| formula | space group | system | functional | remark | result |
|---|---|---|---|---|---|
| Zr6Ge2C | P21/c | - | ML-r²SCAN | - | Drude plasma frequency 1.9 eV |
| InRhO4 | Cmmm | - | ML-r2SCAN+U | - | predicted band gap Eg 0.1 eV |
| PtIr | Pmma | (011) surface | an ML model of the study of adsorption in HSE06+D4 (starting from r2SCAN's structures) | - | E_ads of OH (HSE06+D4) 0.2 eV |
| a-Se77Sb22In1 | - | - | ML-r2SCAN+rVV10 | a learned potential made the glass | Young modulus 17 GPa |
| thallium monosulfide (TlS) | R-3m | oxygen-on-sulfur substitution (OS), Δμ at the growth limit of lowest defect ΔHf | ML-r2SCAN+rVV10 with HSE06 band edges | further charges may be stable | energy of defect formation with the Fermi level at the gap centre 0.7 eV |
| VSi2/diamond(001) interface | - | - | ML-r²SCAN | - | interfacial energy 4.3 J m-2 |
| 1L BiOBr on a TaSe2 electrode | - | - | ML-r2SCAN+rVV10 with HSE06 band edges | this method failed a lab check | ΦBn 0.7 eV |
| K3CeBi2S6 | C2/m | yttrium-on-cerium substitution (YCe) | ML-HSE06 | further charges may be stable | (+/0) thermodynamic transition level above the valence band edge 1.5 eV |